Values estimated by a neural network for known or invented materials (not calculations)

Calculations on a Fe1 O2 Ra1(112) slab (No. 63) with ML-RPBE yield an adsorption energy of N by RPBE of 0.70 eV.
Calculations on a dilute Ni solute in Pt (No. 139) with ML-r2SCAN yield a heat of solution from its element of -0.37 eV.
With ML-r2SCAN, we obtain for crystalline MoN on top of amorphous HfO2, interfacial oxygen 4.5 nm⁻² (remark: a learned potential made the glass) a unrelaxed work of separation of 3.73 J/m².
Calculations on Al1 Ge1 Nd1 O6 Sr1 (No. 216) with ML-r²SCAN, averaged at 300 K, over all directions yield a mean hole mass of 1.67 mₑ.